Compound & Space group & Method & Fröhlich α (holes) \\
\hline
SrGe2O5 & P-1, #2 & ML-r²SCAN & 5.5 \\
BaSrTeO & R3m & ML-r²SCAN+rVV10 and r²SCAN & 2.56 \\
Ga24Al2Sr21As6 & P3m1, #156 & ML-r²SCAN & 0.85 \\
Ba3Sm4O9 & R3 & ML-r²SCAN & 6.5 \\
ZnMgP2INO4 & P-1, #2 & ML-r²SCAN & 4.2 \\
InLaSr2O5 & Cmc21, #36 & ML-r²SCAN & 5.9 \\
RbMg2BO3Br2 & R32, #155 & ML-r²SCAN & 9.6 \\
Zn2CdSe3 & Cc, #9 & ML-r²SCAN+rVV10 and r²SCAN & 0.87 \\
Ag5YBa2S6 & C2/m, #12 & ML-r²SCAN & 1.91 \\
SnAg2BaSe2O2 & C2, #5 & ML-r²SCAN+rVV10 and r²SCAN & 1.89 \\
UMgBa2O6 & Fm-3m, #225 & ML-r²SCAN & 4.4 \\
CsFeMoO5 & Cmcm & ML-r²SCAN & 8.4 \\
Ba6Mg2Ti3Te12Se2 & P21/m & ML-r²SCAN+rVV10 and r²SCAN & 1.86 \\
Sn2Zn3O7 & Cmc21, #36 & ML-r²SCAN & 5.3 \\
Pd3Y3P4 & I-43d, #220 & ML-r²SCAN & 0.62 \\
Ca2Ba3O5 & P-3m1, #164 & ML-r²SCAN & 4.6 \\
CaTiSe3O12 & R3c, #161 & ML-r²SCAN & 11.0 \\
Ag2BaSiSe2S2 & C2, #5 & ML-r²SCAN+rVV10 and r²SCAN & 1.37 \\
SeGa2Si & I-42d, #122 & ML-r²SCAN & 0.285 \\
Ga4MnZnSe8 & C2, #5 & ML-r²SCAN & 1.15 \\
Sr3N2 & Ia-3, #206 & ML-r²SCAN & 3.4 \\
RuGe4P4 & P1, #1 & ML-r²SCAN & 0.230 \\
SrNaP3O6Br3H3 & C2/m, #12 & ML-r²SCAN & 8.3 \\
Sr2Cu2ZnO2Te2 & I4/mmm & ML-r²SCAN & 1.62 \\